Predictions of a model fitted to DFT for materials that may not exist (not calculations):

[ML-DFT-r2SCAN] Pt6Ni5W (Immm): plasma energy = 3.43 eV
[ML-DFT-r2SCAN] Cu7Nb (Pmm2): plasma energy = 4.07 eV